Neural-network predictions (not calculations).

With ML-DFT-r2SCAN, we obtain for the interface between Au<sub>3</sub>Mg and amorphous ZrO<sub>2</sub> (remark: a learned potential made the glass; this method failed a lab check) a Φ<sub>m</sub>,eff of 4.11 eV.